Machine-learning estimates, not calculations

At the estimated r2SCAN+rVV10 level, HfS$_{3}$ (001) on KLaO$_{2}$ (10$\bar{1}$4) shows a work of separation of 0.47 J m-2.
According to estimated r2SCAN+rVV10, CaTi$_{2}$O$_{4}$ (001) on NiSi$_{3}$P$_{4}$ (102) (remark: this method failed a lab check: work of separation) has a work of separation of 1.58 J m-2.
At the estimated r2SCAN+rVV10 level, P21/c Pd7Se2(001) on Pm-3n Mo3Ge(100) shows a work of separation of 3.97 J m-2.
At the estimated r2SCAN+rVV10 level, MoP (10$\bar{1}$1) on Ga$_{2}$Se$_{3}$ (010) (remark: this method failed a lab check: work of separation) shows a work of separation of 1.86 J m-2.
At the estimated r2SCAN+rVV10 level, Pnma NiSi(001) on P42/mnm IrO2(100) shows a work of separation of 3.54 J m-2.
At the estimated r2SCAN+rVV10 level, PdCoO$_{2}$ (01$\bar{1}$5) on RbSmS$_{2}$ (0001) (remark: this method failed a lab check: work of separation) shows a work of separation of 0.67 J m-2.
According to estimated r2SCAN+rVV10, LaPb$_{3}$ (100) on KO (110) (remark: this method failed a lab check: work of separation) has a work of separation of 0.92 J m-2.
At the estimated r2SCAN+rVV10 level, V$_{3}$B$_{4}$ (001) on YCuO$_{2}$ (11$\bar{2}$0) (remark: this method failed a lab check: work of separation) shows a work of separation of 2.44 J m-2.